compound  symmetry  system  theory  remark  result
V8Bi2PbO19  Aea2  -  ML-r2SCAN+U  -  estimated bandgap energy 1.02 eV
GeBi15Mg8As32  Cm  (0 0 1) slab  ML-RPBE  -  energy of adsorption of OH (GGA-RPBE) 0.03 eV
melt-quenched amorphous Bi50Ge5Se45  -  -  ML-r2SCAN with HSE06's shift  a learned potential made the glass; this method failed a lab check  estimated Tauc band gap 0.95 eV
C16H20N2O8  P-1  -  ML-HSE  -  estimated bandgap energy 3.78 eV
potassium neptunium zinc oxide (K3NpZnO9)  P1  O_{i}  ML-HSE  further charges may be stable  ε(+/0) − Ev 0.83 eV
CaPdCd  P-31m  -  ML-r²SCAN  -  compression modulus 61 GPa
SrGd9Nb2Al15O42  Ia-3d  (1 1 0) slab  ML-r2SCAN+rVV10  -  surface energy 2.13 J m⁻²
lanthanum tungsten oxide (La2W2O9)  Pbcn  W_{La}, at the defect's most favorable μ limit  ML-r2SCAN with HSE06 band edges  further charges may be stable  formation energy (EF = Eg/2) -0.08 eV
lutetium zirconium oxide (Lu2ZrO5)  Cmcm  (1 1 1) slab, from the bulk band edges  ML-r²SCAN  -  ionisation energy 6.29 eV
titanium molybdenum carbide (TiMo3C4)  P-31m  -  ML-r²SCAN  -  electron-phonon resistivity at 300 K 53 μΩ-cm
AgBiSe2  R-3m  F on Se's site  ML-r2SCAN with HSE06 band edges  further charges may be stable  ε(+/0) − Ev 0.71 eV
WMo2Se4S2  Cm  -  ML-r²SCAN  -  r2SCAN-BTE orientationally averaged lattice thermal conductivity at 300 K in the isotopically pure limit 41 W m⁻¹ K⁻¹